Output of a DFT surrogate for known or invented materials.

formula	symmetry	case	theory	remark	result
Al2MoO6	P42/mnm	Co on Mo's site, in the growth that favours it most	ML-r²SCAN with HSE06 band edges	further charges may be stable	formation energy with the Fermi level at midgap 3.1 eV
cesium titanium sulfide Cs2TiS3	Cmcm	vanadium dopant on a Ti site	an ML model of the study of a defect (r²SCAN+rVV10, against HSE06's band edges)	further charges may be stable	formation energy of the defect with the Fermi level at mid-gap, under growth conditions that favour it 0.2 eV
bismuth indium tin selenide Bi3InSn2Se8	C2/m	As dopant on a Se site, at the chemical potential limit most favorable to the defect	ML-r²SCAN+rVV10 with HSE06 band edges	further charges may be stable	formation energy with the Fermi level at midgap 0.7 eV
Be2Sn2As3P	C2	Te dopant on a P site, at the chemical potential limit most favorable to the defect	ML-r²SCAN with HSE06 band edges	further charges may be stable	formation energy with the Fermi level at midgap 1.1 eV